Machine-learning estimates, not calculations

ML-predicted r2SCAN+rVV10 gives I4/mcm TiSb2(110) on P21212 As2SO6(001) (remark: this method failed a lab check: work of separation) an interfacial work of separation of 0.79 J/m².
ML-predicted r2SCAN+rVV10 predicts that Ba2NF(10-14) covered by NiSb(10-10) (remark: this method failed a lab check: work of separation) has an interfacial work of separation of 1.33 J/m².
ML-predicted r2SCAN+rVV10 gives the HfO2(210) (polar orthorhombic hafnia type)–Pt3Sn(111) interface (remark: this method failed a lab check: a work of adhesion's change between two substrates) an interfacial work of separation of 1.25 J/m².
ML-predicted r2SCAN+rVV10 predicts that NaRhO2(0001) covered by cubic GaN(111)A has an interfacial work of separation of 1.18 J/m².
ML-predicted r2SCAN+rVV10 predicts that Ba2ZrS4(001) covered by Nb2Se3(10-1) (remark: this method failed a lab check: work of separation) has an interfacial work of separation of 0.43 J/m².
ML-predicted r2SCAN+rVV10 predicts that CuGaSe2(101) covered by Si(100) has an interfacial work of separation of 1.36 J/m².
ML-predicted r2SCAN+rVV10 predicts that FePt(100) covered by IrSi(011) has an interfacial work of separation of 3.5 J/m².
ML-predicted r2SCAN+rVV10 gives ZnAs(100) covered by BaMoO4(112) an interfacial work of separation of 0.47 J/m².
ML-predicted r2SCAN+rVV10 gives MgS(100) covered by Nb3Ge(111) (remark: this method failed a lab check: work of separation) an interfacial work of separation of 1.45 J/m².
ML-predicted r2SCAN+rVV10 predicts that K2HgO2(001) covered by Ni3N(0001) (remark: this method failed a lab check: work of separation) has an interfacial work of separation of 0.59 J/m².
ML-predicted r2SCAN+rVV10 predicts that R-3m Bi(0001) on I4/mmm Gd2BiO2(103) has an interfacial work of separation of 0.57 J/m².
ML-predicted r2SCAN+rVV10 predicts that TiGa3(112) covered by V3Ge(100) has an interfacial work of separation of 3.17 J/m².